Estimates for ideal, clean interfaces

* NbIr(110) (P4/mmm)/bismuth oxybromide (001) (P4/nmm) stack: surrogate r2SCAN+rVV10 (remark: this method failed a lab check: work of separation) work of interfacial separation 0.84 J/m2
* titanium digermanide (111) (Fddd)/distrontium germanide (100) (Pnma) stack: surrogate r2SCAN+rVV10 (remark: this method failed a lab check: work of separation) work of interfacial separation 1.31 J/m2